| formula | space group | case | theory | remark | result |
|---|---|---|---|---|---|
| HgSn2ZnLi4Se8 | I-4 | (103) face | ML-r2SCAN+rVV10 | - | surface energy σ 0.56 J/m² |
| C30H28N2O4 | P-1 | (010) face | ML-r2SCAN+rVV10 | - | IP 5.06 eV |
| Ti3Hf2Se5S5 | Pca2_1 | (100) face | ML-DFT (r2SCAN) | - | WF 5.78 eV |
| sodium(110)–molybdenum dioxide (100) interface | - | - | ML-r2SCAN+rVV10 | this method failed a lab check | work of interfacial separation per unit area 1.42 J/m² |